Estimated by a model fitted to DFT

With ML-predicted r2SCAN+rVV10, we obtain for HfZrO4(001) [P21] [ferroelectric hafnia (100)]/RbI(100) [Fm-3m] an ideal work of separation (W_sep) of 0.47 J m-2. With ML-predicted r2SCAN+rVV10, we obtain for LaRh2(111) [Fd-3m]/IrGe4(0001) [P3121] an ideal work of separation (W_sep) of 3.3 J m-2. With ML-predicted r2SCAN+rVV10, we obtain for CrB(111) [Cmcm]/GaGeTe(0001) [R-3m] (remark: this method failed a lab check: work of separation) an ideal work of separation (W_sep) of 0.56 J m-2. With ML-predicted r2SCAN+rVV10, we obtain for P63/mmc Hf(0001) on Pnma BaI2(100) (remark: this method failed a lab check: work of separation) an ideal work of separation (W_sep) of 0.89 J m-2. With ML-predicted r2SCAN+rVV10, we obtain for MoO2(100) [P21/c]/TiRu(111) [Pm-3m] an ideal work of separation (W_sep) of 3.06 J m-2. Calculations on Lu2WO6(101) [P2/c]/SiO2(110) [I-42d] with ML-predicted r2SCAN+rVV10 yield an ideal work of separation (W_sep) of 2.35 J m-2. With ML-predicted r2SCAN+rVV10, we obtain for R-3m PtCoO2(01-12) on Fddd SrN6(011) (remark: this method failed a lab check: work of separation) an ideal work of separation (W_sep) of 0.95 J m-2. With ML-predicted r2SCAN+rVV10, we obtain for NdGa2(0001) [P6/mmm]/InP(110) [F-43m] (remark: this method failed a lab check: work of separation) an ideal work of separation (W_sep) of 1.96 J m-2. Calculations on NdZn(100) [Pm-3m]/Dy(0001) [P63/mmc] with ML-predicted r2SCAN+rVV10 yield an ideal work of separation (W_sep) of 2.42 J m-2. With ML-predicted r2SCAN+rVV10, we obtain for BeSe(110) [F-43m]/GaAsO4(01-12) [P3121] an ideal work of separation (W_sep) of 1.22 J m-2. With ML-predicted r2SCAN+rVV10, we obtain for P4/mmm FePt(100) on Pnma Sb2S3(100) (remark: this method failed a lab check: work of separation) an ideal work of separation (W_sep) of 2.2 J m-2. Calculations on HfIr3(100) [Pm-3m]/BiCuS2(001) [Pnma] with ML-predicted r2SCAN+rVV10 (remark: this method failed a lab check: work of separation) yield an ideal work of separation (W_sep) of 2.57 J m-2.